Calculated results with some random noise added

We ran approximate HSE on diffusion of interstitial vanadium in zinc-blende indium phosphide [F-43m, no. 216] (charge state +3, unpaired electrons: 2) (remark: The program warned of excitonic_instability at the lowest form or on the highest hop, so an electronic state may not be the lowest) and found that its migration barrier (in all three dimensions) is 1.56 eV.
When a substitutional carbon impurity at the oxygen site next to a substitutional fluorine impurity at the oxygen site in monoclinic hafnium oxide [P2_1/c, no. 14] is calculated with approximate HSE, the transition level above valence band (+4/+2) is 2.15 eV.
We ran approximate HSE on a substitutional sulfur impurity at the oxygen site next to a substitutional tin impurity at the silicon site in quartz (silica) [P3_221, no. 154] (remark: the host may rearrange around S_O–Sn_Si(-1)) and found that its transition level above valence band (0/-1) is 6.38 eV.
When a substitutional nitrogen impurity at the oxygen site next to an aluminum vacancy in alpha-alumina [R-3c, no. 167] is calculated with approximate HSE (remark: N_O–v_Al can rearrange into a lower defect; v_Al can rearrange into a lower defect), the binding energy (positive if they attract) (between neutral defects) is 3.86 eV.